La3MgAlS7 (space group P63) was studied in ML-DFT-r2SCAN, where its CBM effective mass equals 1.46 m_e. Within ML-HSE06 + SOC, In0.0625Ga0.9375As/GaAs on GaAs(001) (remark: this method failed a lab check) is found to have a barrier height for electrons going from In0.0625Ga0.9375As to GaAs of 0.09 eV. Within ML-DFT-r2SCAN, a neutral Au vacancy in BaYbAuGe3 (space group Fmmm) (Au-rich) is found to have a defect formation energy of 1.47 eV. BeTe(110) [F-43m] covered by Ti(0001) [P6_3/mmc] was studied in ML-r2SCAN+rVV10 with HSE06 band edges (remark: this method failed a lab check), where its n-type SBH equals 0.93 eV. a-Si0.71Ba0.17Ca0.12O1.71 was studied in ML-r2SCAN with HSE06's shift (remark: a learned potential made the glass; this method failed a lab check), where its estimated E_Tauc equals 6.43 eV. Within ML-DFT-HSE06, antisite Pb on the Se sublattice in InPbCaNaSe4 (space group C2/c) (remark: further charges may be stable) is found to have a donor level (+/0) above Ev of 0.69 eV. Within ML-DFT-HSE06, Ce3LiK4O8 (space group Amm2) is found to have an estimated energy gap of 0.27 eV. Within ML-DFT-r2SCAN, Co2YSb2 (space group I4/mmm) is found to have a bulk modulus B0 of 103 GPa. Within ML-r2SCAN+rVV10, 1L WSSe (Se side down) on a graphite electrode is found to have an energy per unit area to separate the interface into unrelaxed slabs of 0.33 J m-2. Within ML-r2SCAN+rVV10, BiSr2As20H10F7 (space group R3) is found to have an estimated energy gap of 1.86 eV. Within ML-DFT-r2SCAN, a neutral Pd vacancy defect in PtPd2Sc4 (space group R-3m) (in the palladium-rich limit) is found to have a defect formation energy of 2.41 eV. Co2IrTa (space group P4/mmm) was studied in ML-DFT-r2SCAN, where its bulk modulus B0 equals 258 GPa. Se vacancy in Rb2Li4Se3 (space group C2/m) (in the growth that favours it most) was studied in ML-r2SCAN with HSE06 band edges (remark: further charges may be stable), where its formation energy (EF = Eg/2) equals 0.27 eV. TiInO3 (space group P6_3/mcm) was studied in ML-r2SCAN+U and HSE06, where its total (electronic + ionic) dielectric constant equals 22.1. Within ML-DFT-HSE06, a Si-for-B substitution in YBTe2Se (space group Cmc2_1) (remark: further charges may be stable) is found to have a donor level (+/0) above Ev of 0.72 eV. A (121) slab of Au3Pd8ZnSc4 (space group I4/m) was studied in an ML model of the study of adsorption in HSE06+D4 (starting from r2SCAN's structures), where its HSE06+D4 adsorption energy of hydrogen equals -0.62 eV. ZnRu3Ti3P4 (space group P-6m2) was studied in ML-DFT-r2SCAN, where its bulk modulus B0 equals 196 GPa. Within ML-r2SCAN+rVV10 with HSE06 band edges, 1L PtSe2 on a NbSe2 electrode (remark: this method failed a lab check) is found to have an n-type SBH of 1.34 eV. Within ML-DFT-r2SCAN, Cu4Mg3Si2 (space group P-62m) is found to have a plasma energy of 5.50 eV. Interstitial Na (Na_i) diffusion in Fe21Na5Ge11 (space group Cmc2_1) (path: the easiest) was studied in ML-r2SCAN on a learned potential's paths, where its migration energy barrier equals 0.27 eV. Within ML-DFT-r2SCAN, a (10-10) slab of Al9Ni2Y (space group P6/mmm) is found to have a surface energy of 1.13 J m-2. Within ML-r2SCAN+rVV10, Al2MgSe2S2 (space group R-3m) (at 300 kelvin) is found to have a κL (isotopically pure) of 16.7 W/(m·K). Within ML-DFT-r2SCAN, SnZnNiSc (space group Pmmm) is found to have an E_f of -0.41 eV atom⁻¹. Within ML-r2SCANh, Sn11CaBa4O16 (space group Pm) is found to have an estimated energy gap of 2.41 eV.